Estimates for ideal, clean interfaces

estimated r2SCAN+rVV10 predicts that I4/mmm MoSi₂ (101) deposited on F4̄3m GaP (110) (remark: this method failed a lab check: work of separation) has a work of separation of 1.8 J m-2.